Machine-learning estimates for possibly hypothetical materials.

According to ML-r²SCAN+rVV10, LiBr(100) (Fm-3m)/TbN(100) (Fm-3m) (remark: this method failed a lab check) has a work of separation of 0.52 J/m².
At the ML-HSE06 level, K2NaGaF6 [Fm-3m] shows an electronic permittivity of 1.96.